Estimates from a network trained on simulations.

[ML-r2SCAN] PaVCa (space group Pmmn, orthorhombic), Ca–V antisite pair, charge: 0: energy to exchange two nearby atoms = 1.32 eV
[ML-r2SCAN] Rh5B2 (space group C2/c, monoclinic), Rh–B antisite pair, charge: 0: energy to exchange two nearby atoms = 2.15 eV
[ML-r2SCAN] C8H40N4O16P4 (space group P21/c, monoclinic), C–N antisite pair, charge: 0: energy to exchange two nearby atoms = 0.66 eV
[ML-r2SCAN] Ba2Zn4GaMg3 (space group P-4m2, tetragonal), Mg–Zn antisite pair, charge: 0: energy to exchange two nearby atoms = -0.12 eV
[ML-r2SCAN] CrSi2 (space group Fm-3m, cubic), Cr–Si antisite pair, charge: 0: energy to exchange two nearby atoms = 3.77 eV
[ML-r2SCAN] CaRh2GaSi (space group I4mm, tetragonal), Ga–Si antisite pair, charge: 0: energy to exchange two nearby atoms = 0.43 eV
[ML-r2SCAN] CaGa4O7 (space group C2/c), Ga and Ca on each other's sites, charge: 0: energy to exchange two nearby atoms = 3.03 eV
[ML-r2SCAN] Y4Zn2O (space group C2/m, monoclinic), Zn–O antisite pair, charge: 0: energy to exchange two nearby atoms = 2.31 eV
[ML-r2SCAN] YRu2Cu2 (space group I4/mmm, tetragonal), Ru–Cu antisite pair, charge: 0: energy to exchange two nearby atoms = 0.48 eV
[ML-r2SCAN] CaAsPO6 (space group P-6c2, hexagonal), As–P antisite pair, charge: 0: energy to exchange two nearby atoms = 0.16 eV
[ML-r2SCAN] Co4Ge (space group R-3m), Ge and Co on each other's sites, charge: 0: energy to exchange two nearby atoms = 0.82 eV
[ML-r2SCAN+U] CaTi2O4 (space group Cmcm, orthorhombic), Ca–Ti antisite pair, charge: 0: energy to exchange two nearby atoms = 2.10 eV
[ML-r2SCAN] Ba2NiSi2O7 (space group P-421m), Ni and Si on each other's sites, charge: 0: energy to exchange two nearby atoms = 2.50 eV
[ML-r2SCAN] TiZn3 (space group Pm-3m), Zn and Ti on each other's sites, charge: 0: energy to exchange two nearby atoms = 1.41 eV
[ML-r2SCAN] Mg14NbGa2Fe2Pt5 (space group Amm2), Ga and Nb on each other's sites, charge: 0: energy to exchange two nearby atoms = 0.41 eV
[ML-r2SCAN+rVV10] Sb16Se21O3 (space group P-1, triclinic), O–Se antisite pair, charge: 0: energy to exchange two nearby atoms = 0.70 eV
[ML-r2SCAN] Cu3Se (space group I-43d, cubic), Cu–Se antisite pair, charge: 0: energy to exchange two nearby atoms = 1.91 eV
[ML-r2SCAN] Be4Al (space group I4/m), Al and Be on each other's sites, charge: 0: energy to exchange two nearby atoms = 0.21 eV
[ML-r2SCAN] Rh3S2 (space group Aem2, orthorhombic), S–Rh antisite pair, charge: 0: energy to exchange two nearby atoms = 3.68 eV
[ML-r2SCAN] CaGeN2 (space group R-3m), Ge and N on each other's sites, charge: 0: energy to exchange two nearby atoms = 6.53 eV
[ML-r2SCAN] YMg4Pt2 (space group P42/mnm), Pt and Y on each other's sites, charge: 0: energy to exchange two nearby atoms = 3.68 eV
[ML-r2SCAN] AlAg3 (space group I4/mmm, tetragonal), Al–Ag antisite pair, charge: 0: energy to exchange two nearby atoms = 0.19 eV
[ML-r2SCAN+rVV10] Hf4CuSn3F24 (space group Cmce, orthorhombic), Sn–Hf antisite pair, charge: 0: energy to exchange two nearby atoms = 1.89 eV
[ML-r2SCAN] PdGeAs2 (space group P212121, orthorhombic), Pd–As antisite pair, charge: 0: energy to exchange two nearby atoms = 1.87 eV